Machine-learning estimates, not calculations

{"formula": "Pnma NiGe(001) on I-42d CuInSe2(101)", "xc": "surrogate r²SCAN+rVV10", "remark": "this method failed a lab check: work of separation", "work of separation [J m⁻²]": 1.1}
{"formula": "hexagonal Zr(0001)/CuAu-I-type MnPt(101) stack", "xc": "surrogate r²SCAN+rVV10", "work of separation [J m⁻²]": 4.1}
{"formula": "tetragonal Y2Ge2O7(001)/cubic PbS(100) stack", "xc": "surrogate r²SCAN+rVV10", "work of separation [J m⁻²]": 0.6}
{"formula": "Cu3Au-type NbIr3(100)/monoclinic ZrSe3(001) stack", "xc": "surrogate r²SCAN+rVV10", "remark": "this method failed a lab check: work of separation", "work of separation [J m⁻²]": 2.3}
{"formula": "Cmcm Nb2B3(010) on P63/mmc Mg(10-11)", "xc": "surrogate r²SCAN+rVV10", "work of separation [J m⁻²]": 2.7}
{"formula": "cubic Laves phase PrMg2(111)/cubic RuAl(110) stack", "xc": "surrogate r²SCAN+rVV10", "work of separation [J m⁻²]": 3.1}
{"formula": "cubic ScB12(111)/MgCu2-type ZrW2(111) stack", "xc": "surrogate r²SCAN+rVV10", "work of separation [J m⁻²]": 7.5}
{"formula": "B2 LiTl(110)/hexagonal Nb3S4(10-10) stack", "xc": "surrogate r²SCAN+rVV10", "work of separation [J m⁻²]": 1.4}
{"formula": "body-centered cubic Nb(110)/rhombohedral SrZrN2(10-14) stack", "xc": "surrogate r²SCAN+rVV10", "remark": "this method failed a lab check: work of separation", "work of separation [J m⁻²]": 1.8}
{"formula": "cubic Li2Se(110)/half-Heusler TaRuSb(100) stack", "xc": "surrogate r²SCAN+rVV10", "work of separation [J m⁻²]": 0.9}
{"formula": "P6/mmm ZrB2(11-20) on C2/c LuNbO4(010)", "xc": "surrogate r²SCAN+rVV10", "remark": "this method failed a lab check: work of separation", "work of separation [J m⁻²]": 1.5}
{"formula": "AgMg(110) on a WO3(−101) substrate", "xc": "surrogate r²SCAN+rVV10", "remark": "this method failed a lab check: a work of adhesion's change between two substrates", "work of separation [J m⁻²]": 1.3}
{"formula": "P-6m2 ZrTe(10-10) on Cmc21 Cs2S3(010)", "xc": "surrogate r²SCAN+rVV10", "remark": "this method failed a lab check: work of separation", "work of separation [J m⁻²]": 0.3}
{"formula": "MgCu2-type ScNi2(100)/cubic ErSb(100) stack", "xc": "surrogate r²SCAN+rVV10", "work of separation [J m⁻²]": 2.2}
{"formula": "NaCl-type InTe(111)/tetragonal NbPd3(112) stack", "xc": "surrogate r²SCAN+rVV10", "work of separation [J m⁻²]": 2.1}
{"formula": "cubic Pd3Sn(100)/hexagonal close-packed Os(0001) stack", "xc": "surrogate r²SCAN+rVV10", "work of separation [J m⁻²]": 4.4}
{"formula": "cubic KBr(100)/orthorhombic Gd3NbO7(010) stack", "xc": "surrogate r²SCAN+rVV10", "work of separation [J m⁻²]": 0.5}
{"formula": "cubic HfN(100)/tetragonal RbN3(001) stack", "xc": "surrogate r²SCAN+rVV10", "remark": "this method failed a lab check: work of separation", "work of separation [J m⁻²]": 0.9}
{"formula": "orthorhombic Y3Ge5(001)/body-centered cubic Nb(110) stack", "xc": "surrogate r²SCAN+rVV10", "work of separation [J m⁻²]": 3.2}
{"formula": "hexagonal Ru(0001)/rhombohedral TlErS2(0001) stack", "xc": "surrogate r²SCAN+rVV10", "remark": "this method failed a lab check: work of separation", "work of separation [J m⁻²]": 0.9}
{"formula": "RuAl(110) on a Ta-terminated ε-TaN-structured TaN(0001) substrate", "xc": "surrogate r²SCAN+rVV10", "remark": "this method has passed no lab check, and failed one on pairs that react", "work of separation [J m⁻²]": 5.4}
{"formula": "C2/m Ni3Sn4(100) on Fm-3m Co2MnGa(100)", "xc": "surrogate r²SCAN+rVV10", "work of separation [J m⁻²]": 3.5}
{"formula": "rhombohedral CuRhO2(01-12)/high-temperature BaGeO3(001) stack", "xc": "surrogate r²SCAN+rVV10", "work of separation [J m⁻²]": 1.4}
{"formula": "tetragonal Ti4O5(101)/tetragonal Ta2Ni(211) stack", "xc": "surrogate r²SCAN+rVV10", "work of separation [J m⁻²]": 4.2}